Surrogate-model predictions

Q: What does estimated r²SCAN+rVV10 give for the cuprite Cu₂O(110)/tetragonal SrS₂(112) interface?
A: The work of separation per unit area is 1.77 J m⁻².

Task: estimate the estimated r²SCAN+rVV10 result for the B₂₇-TiB(101)/tetragonal Cr₅B₃(112) interface.
Answer: work of separation per unit area 6 J m⁻²

Task: estimate the estimated r²SCAN+rVV10 result for the trigonal BaMg₂P₂(0001)/cubic LiCl(100) interface.
Answer: work of separation per unit area 0.52 J m⁻²

Q: What does estimated r²SCAN+rVV10 give for Fm-3m Rh2P(110) on I4/mmm Ba2PbO4(110) (remark: this method failed a lab check: work of separation)?
A: The work of separation per unit area is 1.52 J m⁻².